Machine-learning estimates, not calculations

monoclinic HfO2 (space group P21/c, no. 14), tantalum–phosphorus defect pair (Ta_Hf–P_Hf)
functional: estimated HSE06
remark: shallow levels aren't counted
trap level Et − Ev (2+/0): 3.91 eV

bixbyite In2O3, silicon–potassium defect pair (Si_In–K_In)
functional: surrogate HSE06
remark: shallow levels aren't counted
trap level Et − Ev (+/0): 0.82 eV

AlN, potassium–beryllium defect pair (K_Al–Be_Al)
functional: ML-estimated HSE06
remark: shallow levels aren't counted
trap level Et − Ev (0/-): 1.32 eV

h-BN, vacancy–magnesium defect pair (V_B–Mg_B)
functional: surrogate HSE06
remark: shallow levels aren't counted
trap level Et − Ev (2-/3-): 4.8 eV

rutile TiO2 (space group P42/mnm), vacancy of Ti next to a vacancy of Ti
functional: ML-HSE06
remark: shallow levels aren't counted
trap level Et − Ev (0/4-): 1.11 eV

2H-MoS2 (space group P63/mmc, no. 194), tantalum–sodium defect pair (Ta_Mo–Na_Mo)
functional: ML-HSE06
remark: shallow levels aren't counted
trap level Et − Ev (2-/3-): 1.13 eV

ZnSe, oxygen–vacancy defect pair (O_i–V_Zn)
functional: estimated HSE06
remark: shallow levels aren't counted
trap level Et − Ev (+/0): 0.17 eV

GaN, complex formed by the vanadium interstitial and a phosphorus substitutional on gallium
functional: ML-HSE06
remark: shallow levels aren't counted
trap level Et − Ev (5+/4+): 0.46 eV

Ge, complex formed by substitutional vanadium and substitutional tin
functional: ML-predicted HSE06
remark: shallow levels aren't counted
trap level Et − Ev (+/-): 0.46 eV

zincblende Si0.5Ge0.5, selenium–gallium defect pair (Se_Ge–Ga_Si), an ordered alloy
functional: estimated HSE06
remark: shallow levels aren't counted
trap level Et − Ev (+/0): 1.04 eV

α-Al2O3 (space group R-3c), As on Al's site next to interstitial Li
functional: ML-estimated HSE06
remark: shallow levels aren't counted
trap level Et − Ev (-/2-): 7.49 eV

cubic BAs, potassium–hafnium defect pair (K_i–Hf_B)
functional: surrogate HSE06
remark: shallow levels aren't counted
trap level Et − Ev (2+/0): 1.69 eV